The point defect V$_{\mathrm{Sb}}$ (q = 0) in monoclinic ScSb$_3$Te$_6$ [P2$_1$/m] (Sb-rich) was studied in ML-r2SCAN+rVV10, where its formation energy equals 0.7 eV.